Output of a DFT surrogate for possibly hypothetical materials (not simulated directly)

We ran ML-r2SCAN+rVV10 on GaPHF [I-42m] and found that its effective mass of holes is 0.71 mₑ.